1. Cu(111) on Ta2C(01−12) (anti-CdI2 structure): ML-r2SCAN+rVV10 (remark: this method failed a lab check) interfacial cleavage energy 3.42 J/m^2
2. W(110) on SnO2(110) (rutile structure): ML-r2SCAN+rVV10 (remark: this method failed a lab check) interfacial cleavage energy 2.58 J/m^2
3. Ta(110)/YF3(010): ML-r2SCAN+rVV10 (remark: this method failed a lab check) interfacial cleavage energy 0.66 J/m^2
4. RuAl(110)/Ta2C(01−12): ML-r2SCAN+rVV10 (remark: this method failed a lab check) interfacial cleavage energy 3.95 J/m^2
5. Pb(111)/PtSi(011): ML-r2SCAN+rVV10 (remark: this method failed a lab check) interfacial cleavage energy 1.37 J/m^2
6. NiAl(110)/MoO2(−101): ML-r2SCAN+rVV10 (remark: this method failed a lab check) interfacial cleavage energy 1.43 J/m^2
7. Pd(111) on Mo2N(101) (anti-anatase structure): ML-r2SCAN+rVV10 (remark: this method failed a lab check) interfacial cleavage energy 3.55 J/m^2
8. Os(0001)/MoSi2(001): ML-r2SCAN+rVV10 (remark: this method failed a lab check) interfacial cleavage energy 4.83 J/m^2
9. Y(0001)/corundum-structured Al2O3(0001): ML-r2SCAN+rVV10 (remark: this method failed a lab check) interfacial cleavage energy 1.92 J/m^2
10. Cu3Au(111) on Pd2Si(0001) (Fe2P structure): ML-r2SCAN+rVV10 (remark: this method failed a lab check) interfacial cleavage energy 2.76 J/m^2
11. Li(110) on TaN-ended TaN(11−21) (ε-TaN structure): ML-r2SCAN+rVV10 (remark: this method failed a lab check) interfacial cleavage energy 2.19 J/m^2
12. Pd(111)/TiC(001): ML-r2SCAN+rVV10 (remark: this method failed a lab check) interfacial cleavage energy 3.21 J/m^2
13. Pb(111) on Al-ended Ti2AlC(0001) (211 MAX structure): ML-r2SCAN+rVV10 (remark: this method failed a lab check) interfacial cleavage energy 1.23 J/m^2
14. Cd(0001)/LiF(001): ML-r2SCAN+rVV10 (remark: this method failed a lab check) interfacial cleavage energy 0.29 J/m^2
15. Al3Sc(111)/Ni2B(101): ML-r2SCAN+rVV10 (remark: this method failed a lab check) interfacial cleavage energy 3.89 J/m^2
16. Cu(001)/LaPO4(010): ML-r2SCAN+rVV10 (remark: this method failed a lab check) interfacial cleavage energy 0.63 J/m^2
17. Pb(111) on Na2O(111) (antifluorite structure): ML-r2SCAN+rVV10 (remark: this method failed a lab check) interfacial cleavage energy 0.40 J/m^2
18. Rh(111)/Co-terminated CoSi(111): ML-r2SCAN+rVV10 (remark: this method failed a lab check) interfacial cleavage energy 4.32 J/m^2
19. CuZn(110) on La2SiO5(100) (X1 oxyorthosilicate structure): ML-r2SCAN+rVV10 (remark: this method failed a lab check) interfacial cleavage energy 0.92 J/m^2
20. CuZn(110)/TaC(110): ML-r2SCAN+rVV10 (remark: this method failed a lab check) interfacial cleavage energy 3.44 J/m^2
21. Pb(001)/V2C(111): ML-r2SCAN+rVV10 (remark: this method failed a lab check) interfacial cleavage energy 1.98 J/m^2
22. Be(0001)/LiCl(110): ML-r2SCAN+rVV10 (remark: this method failed a lab check) interfacial cleavage energy 0.32 J/m^2
23. Ti(0001)/Y2SiO5(−111): ML-r2SCAN+rVV10 (remark: this method failed a lab check) interfacial cleavage energy 1.95 J/m^2
24. RuAl(110)/NiSi(210): ML-r2SCAN+rVV10 (remark: this method failed a lab check) interfacial cleavage energy 3.65 J/m^2